Surrogate-model predictions

Crystal & Symmetry & Case & Functional & Result \\
\hline
beta-Si3N4 & - & Mg_Si-C_N & ML-predicted HSE06 hybrid DFT & binding energy Eb for C_N^× + Mg_Si′ ⇌ (C_N-Mg_Si)′ (> 0 is attractive) 0.97 eV \\
m-HfO2 & - & Si_Hf-Ag_Hf & ML-HSE06 hybrid DFT & binding energy Eb for Fermi level at the conduction band minimum (> 0 is attractive) -0.41 eV \\
hexagonal BN & - & Fe_i-C_B & estimated HSE06 hybrid DFT & binding energy Eb for C_B^× + Fe_i^× ⇌ (C_B-Fe_i)^× (> 0 is attractive) 1.15 eV \\
rutile GeO2 & P42/mnm & Ni_i-Mg_Ge & surrogate HSE06 hybrid DFT & binding energy Eb for Mg_Ge′′ + Ni_i^• ⇌ (Mg_Ge-Ni_i)′ (> 0 is attractive) 1.38 eV \\
zinc-blende InP & - & Na_In-Cd_In & ML-HSE06 hybrid DFT & binding energy Eb for neutral pair from neutral constituents (> 0 is attractive) 0.46 eV \\
MgO & Fm-3m & Ga on Mg's site next to interstitial K & estimated HSE06 hybrid DFT & binding energy Eb for neutral pair from neutral constituents (> 0 is attractive) 1.87 eV \\
hafnon (HfSiO4) & - & W_Hf-Re_Hf & ML-predicted HSE06 hybrid DFT & binding energy Eb for Re_Hf′ + W_Hf′ ⇌ (Re_Hf-W_Hf)′′ (> 0 is attractive) 0.6 eV \\
cubic Y2O3 & - & Hf_Y-C_O & surrogate HSE06 hybrid DFT & binding energy Eb for C_O^•• + Hf_Y^• ⇌ (C_O-Hf_Y)^••• (> 0 is attractive) 0.03 eV \\
wurtzite GaN & - & O_i-Fe_Ga & estimated HSE06 hybrid DFT & binding energy Eb for Fe_Ga^× + O_i^× ⇌ (Fe_Ga-O_i)^× (> 0 is attractive) 0.21 eV \\
alpha-Al2O3 & - & Fe_Al-F_O & ML-predicted HSE06 hybrid DFT & binding energy Eb for F_O′ + Fe_Al′′ ⇌ (F_O-Fe_Al)′′′ (> 0 is attractive) 1.35 eV \\
bixbyite In2O3 & Ia-3 & Re on In's site next to Sc on In's site & ML-predicted HSE06 hybrid DFT & binding energy Eb for Re_In^••• + Sc_In^× ⇌ (Re_In-Sc_In)^••• (> 0 is attractive) 0.17 eV \\
2H-MoS2 & - & Li_i-Ti_Mo & ML-HSE06 hybrid DFT & binding energy Eb for Ti_Mo′′ + Li_i^• ⇌ (Ti_Mo-Li_i)′ (> 0 is attractive) 0.91 eV \\